Machine-learning estimates for real and hypothetical materials (not first-principles results).

Ca36Mg13Cu18Ag2 in P-6 by ML-r2SCAN meta-GGA → E_f -0.07 eV per atom
As8SiW in P-31c, (0001) slab by ML-r2SCAN meta-GGA → WF 4.77 eV